# Output of a DFT surrogate

[ML-DFT (r2SCAN)] Ir4Ge3 (space group C2/m): ħω_p = 3.93 eV
[ML-DFT (r2SCAN)] Ba4Ti6Co5Sn3 (space group R-3m): ħω_p = 1.75 eV
[ML-r²SCAN+rVV10] LaAgIn5 (space group P4/mmm): ħω_p = 5.48 eV
[ML-DFT (r2SCAN)] Fe2ZrAl (space group Fm-3m): ħω_p = 3.08 eV
[ML-DFT (r2SCAN)] Mg2Ti3BeCo6 (space group Pmmm): ħω_p = 2.94 eV
[ML-DFT (r2SCAN)] MgRuRhBi (space group F-43m): ħω_p = 3.15 eV
[ML-DFT (r2SCAN)] Cr3Cu3O (space group Fd-3m): ħω_p = 1.74 eV
[ML-DFT (r2SCAN)] Y2Co2Pd (space group Cm): ħω_p = 2.05 eV
[ML-DFT (r2SCAN)] Mn2MoNi (space group Cmcm): ħω_p = 2.86 eV
[ML-DFT (r2SCAN)] Y2ZrScAg2Au2 (space group P4/nmm): ħω_p = 3.84 eV
[ML-DFT (r2SCAN)] La2AlGeRh2 (space group I4mm): ħω_p = 3.03 eV
[ML-DFT (r2SCAN)] Mg2Ag3Au2 (space group C2/m): ħω_p = 7.18 eV